Rough figures, taken from calculations and perturbed at random.

With the approximate HSE functional, the interface segregation energy with respect to a bulk-like site in In0.5Al0.5As for Cd_Al, Cd_Ga or Cd_In at the In0.5Al0.5As/In0.5Ga0.5As(001) interface (incorporated dose: 1.44x10^14 at/cm2) works out to about -0.23 eV.
Applied to Zn replacing Ge or Si at the interface between Si0.75Ge0.25 and the Si(001) substrate (incorporated dose: 1.69x10^14 at/cm2) (remark: the alloy is an ordered stand-in), approximate HSE gives the E_seg (from bulk Si) as -0.36 eV.
In this work, the interface segregation energy with respect to a bulk-like site in Si0.5Ge0.5 for Li as an interstitial at the interface of Si0.5Ge0.5 on Si(111) (1.95×10¹⁴ per cm²) (remark: the alloy is an ordered stand-in) at the approximate r²SCAN level is 0.03 eV.
We consider S replacing Ge or Si at the interface between Si0.75Ge0.25 and the Si(001) substrate (incorporated dose: 1.69x10^14 at/cm2) (remark: the alloy is an ordered stand-in), for which the approximate HSE interface segregation energy with respect to a bulk-like site in Si0.75Ge0.25 is about 0.05 eV.
Estimated interface segregation energy with respect to a bulk-like site in In0.5Ga0.5As for cadmium substituted for gallium or indium at the interface between In0.5Ga0.5As and the InP(001) substrate (incorporated dose: 1.43x10^14 at/cm2) (approximate r²SCAN): about -0.02 eV.
Estimated interface segregation energy with respect to a bulk-like site in In0.5Al0.5P for Sc_Al, Sc_Ga or Sc_In at the In0.5Al0.5P/In0.5Ga0.5P(001) interface (incorporated dose: 1.55x10^14 at/cm2) (approximate HSE): 0.0 eV.
Based on approximate HSE, the interface segregation energy with respect to a bulk-like site in Si0.75Ge0.25 for Tl in place of Ge or Si at the interface of Si0.75Ge0.25 on Si(110) (1.19×10¹⁴ per cm²) (remark: the alloy is an ordered stand-in) is estimated at 0.01 eV.
At the approximate HSE level, the E_seg (from bulk Si) for the Ge/Si(111) heterostructure with an interfacial Ge or Si atom replaced by In (incorporated dose: 1.95x10^14 at/cm2) is -0.42 eV.
Within approximate HSE, the interface segregation energy with respect to a bulk-like site in GaN for magnesium substituted for gallium or indium at the interface between In0.25Ga0.75N and the GaN(0001) substrate (incorporated dose: 2.85x10^14 at/cm2) comes to about -0.13 eV.
In this work, the interface segregation energy with respect to a bulk-like site in In0.5Ga0.5As for Sn_Al, Sn_Ga or Sn_In at the In0.5Al0.5As/In0.5Ga0.5As(001) interface (incorporated dose: 1.44x10^14 at/cm2) at the approximate r²SCAN level is 0.1 eV.
In this work, the E_seg (from bulk Ge) for interstitial O at the Ge/Si(110) interface (incorporated dose: 0.8x10^14 at/cm2) at the approximate r²SCAN level is -1.53 eV.
Turning to nitrogen substituted for arsenic or phosphorus at the interface between In0.5Ga0.5As and the InP(001) substrate (incorporated dose: 1.43x10^14 at/cm2), the approximate HSE interface segregation energy with respect to a bulk-like site in In0.5Ga0.5As amounts to about -0.01 eV.
